Estimates, from a fitted model

For each compound: ML-estimated thermal conductivity [W m⁻¹ K⁻¹]; ML-estimated linear thermal expansion coefficient [×10⁻⁶ K⁻¹]
Zn0.87Mg0.13Se: 4.7 7.8
Ca2.5125Ba0.8375Gd0.66Bi3: 1.0 16.6
Cd2Al2Se5: 1.7 9.7
KLu0.92Sc0.08W2O8: 2.9 9.6
Yb0.6La0.4AlO3: 5.3 8.5
Si0.98Ge0.02O2 [No. 136]: 60 4.9
CuHgSe2 [No. 225]: 1.4 8.5
NdSr4B3O10: 1.4 9.7